Surrogate-model predictions

| Formula | Functional | Work of separation [J/m2] |
|---|---|---|
| InTaO$_4$(010) grown on Fe$_2$O$_3$(10$\bar{1}$1) | surrogate r2SCAN+rVV10 | 1.5 |